Surrogate-model predictions

3C-SiC in F-43m, one Ge atom in place of a host Si atom adjacent to the Hf-on-C substitution
functional: ML-HSE06
complex binding energy, Ge_Si(0) + Hf_C(+1) → Ge_Si–Hf_C(+1): 0.18 eV

zinc-blende GaAs, In on Ga's site next to Si on As's site
functional: surrogate HSE06
binding energy (positive if they attract) (In_Ga(0) + Si_As(-1) → In_Ga–Si_As(-1)): -0.04 eV

InGaZnO4 in P2/m, Ca_In-Sc_In complex, an ordered alloy
functional: ML-estimated HSE06
pair binding energy (Ca_In(0) + Sc_In(0) → Ca_In–Sc_In(0)): 0.15 eV

polar orthorhombic HfO2 in Pca21, complex of a boron atom occupying a hafnium site and nitrogen in place of one oxygen atom
functional: surrogate HSE06
binding energy associated with B_Hf(-3) + N_O(-1) + 4 e⁻ → B_Hf–N_O(-8): -0.25 eV

wurtzite ZnO in P63mc, Fe_i interstitial beside a Ti atom occupying a Zn site
functional: ML-HSE06
binding energy of the neutral pair: 0.16 eV

wurtzite GaN, interstitial Fe in the +3 charge state
functional: ML-r2SCAN
migration enthalpy: 1.55 eV

wurtzite AlN, silver substituting for aluminum paired with an aluminum vacancy
functional: ML-estimated HSE06
neutral binding energy: 1.41 eV

bixbyite Y2O3, Hf_Y-Zn_Y complex
functional: estimated HSE06
binding energy, neutral complex from neutral partners: 4.62 eV

silicon, extra N atom between lattice sites next to the In-on-Si substitution
functional: estimated HSE06
binding energy (positive if they attract) (In_Si(-1) + N_i(+1) → In_Si–N_i(0)): 1.09 eV

hexagonal La2O3 in P-3m1, first-neighbour pair formed by substitutional Ag on the La site and Se occupying one O site
functional: ML-HSE06
remark: shallow levels aren't counted
transition level above valence band (+2/0): 1.59 eV

α-quartz SiO2, P at a site normally held by Si immediately neighbouring H at an interstitial site
functional: ML-estimated HSE06
remark: shallow levels aren't counted
thermodynamic +2/0 level above the valence band: 3.31 eV

C in Fd-3m, complex of phosphorus on the carbon site and interstitial lithium
functional: ML-estimated HSE06
binding energy with pair and constituents neutral: 2.61 eV

zircon-type HfSiO4, complex of substitutional Y on the Si site and Mo occupying one Hf site at nearest-neighbour separation
functional: surrogate HSE06
remark: shallow levels aren't counted
thermodynamic charge transition level (-3/-4) from the valence band: 7.11 eV

rock-salt MgO, Al replacing a Mg atom paired with As on the Mg site
functional: ML-HSE06
neutral-state association energy: 2.39 eV

tetragonal SrTiO3, La on Ti's site next to interstitial Mn
functional: ML-HSE06
binding energy (positive if they attract) (La_Ti(-1) + Mn_i(+4) → La_Ti–Mn_i(+3)): 0.32 eV

anatase TiO2 in I41/amd, Al substituting for Ti next to substitutional As on the Ti sublattice
functional: ML-predicted HSE06
binding energy with pair and constituents neutral: 3.01 eV